Rough figures, taken from calculations and perturbed at random

Crystal	Symmetry	System	Functional	Pairing energy (neutral defects, > 0 is attractive) [eV]
HfO2	Pca21	Al on Hf's site next to F on O's site	approximate DFT-HSE06	5.32